However they are worded, all statements below give machine-learned estimates of the named method's results, not calculations or measurements. Some random noise has been added.

In the case of Mo at a site normally held by Si with the Pd interstitial as its nearest neighbour in Si (Fd-3m), the neutral-state binding energy from estimated HSE06 is 2.5 eV.
For the interstitial binding energy (relative to the existing neutral cluster and a distant neutral interstitial, positive if bound) for the complex formed when the Zn_i defect joins a vacant site bordered by one C in substitutional positions in Ge, the estimated HSE06 value is 5.1 eV.
Our estimated HSE06 estimate of the neutral complex binding energy for the defect formed when a vacancy captures interstitial Nb in Ge is about 2.8 eV.
Modelling La at a site normally held by Si next to a single Se atom replacing Ge in SiGe, ordered as zinc blende (the real alloy is random) with estimated HSE06, one finds that the pair binding energy (neutral charge states, negative if unbound) is about 2.65 eV.
Within estimated HSE06, the binding energy (cost of moving the two defects far apart, all species neutral) for the nearest-neighbour pair of O substituting for Ge and an extra Sc atom between lattice sites in SiGe, ordered as zinc blende (the real alloy is random) comes to 2.5 eV.
The short answer is that the estimated HSE06 total complex binding energy (summed formation energies of the neutral constituents minus that of the neutral cluster) for the vacancy-dopant cluster SeB3V in Si (Fd-3m) is 4.9 eV.
For a system consisting of the first-neighbour pair formed by one Al atom in place of a host Si atom and a single Al atom replacing Si in silicon, the estimated HSE06 pair stabilization energy (energy saved by combining two neutral defects into a neutral complex) is -0.17 eV.
